Estimated by a model fitted to DFT

crystal & symmetry & system & functional & remark & result \\
\hline
m-HfO$_{2}$ & - & tantalum-on-hafnium substitution neighboring a rhenium-on-hafnium substitution & ML-predicted hybrid DFT (HSE06) & - & pair binding energy (neutral defects, > 0 is attractive) 0.22 eV \\
4H-CSi & P6$_{3}$mc, hexagonal & interstitial vanadium diffusion, doubly positive & ML-DFT (r2SCAN) & - & migration barrier 3.13 eV \\
alpha-Al2O3 & R-3c & K on Al's site next to Sb on Al's site & surrogate hybrid DFT (HSE06) & shallow levels aren't counted & (2-/4-) charge transition level above the VBM 7.61 eV \\